Machine-learning estimates, not calculations

ML-r²SCAN+rVV10 run on P-6m2 WC(11-20) on P2/c NiWO4(120) (remark: this method failed a lab check: work of separation) finished: work of separation W_sep = 2.22 J/m²
ML-r²SCAN+rVV10 run on I41md TaAs(001) on I4/mmm In(101) finished: work of separation W_sep = 3.01 J/m²
ML-r²SCAN+rVV10 run on Pnma PdGe(101) on P63/mmc ZrNi3(10-10) finished: work of separation W_sep = 3.36 J/m²
ML-r²SCAN+rVV10 run on Ca(001) in contact with SnO(001) (remark: this method failed a lab check: a work of adhesion's change between two substrates) finished: work of separation W_sep = 0.57 J/m²
ML-r²SCAN+rVV10 run on tetragonal TiGa3(001)/wurtzite CuI(10-10) stack (remark: this method failed a lab check: work of separation) finished: work of separation W_sep = 1.12 J/m²
ML-r²SCAN+rVV10 run on cubic Ir(110)/hexagonal La(0001) stack finished: work of separation W_sep = 4.72 J/m²
ML-r²SCAN+rVV10 run on R-3c Ga2O3(10-11) on P63mc BeO(10-10) finished: work of separation W_sep = 2.5 J/m²
ML-r²SCAN+rVV10 run on cubic RuAl(100)/cubic RuGe(100) stack (remark: this method failed a lab check: work of separation) finished: work of separation W_sep = 4.35 J/m²